Crystal, Space group, System, Functional, Remark, Formation energy ΔE_f with the Fermi level at the center of the bandgap [eV]
tetragonal Dy10S19 (dysprosium sulfide), P42/n, "P atom occupying a S lattice site, at the allowed chemical potentials that minimize its formation energy", ML-r²SCAN with HSE06 band edges, further charges may be stable, 1.12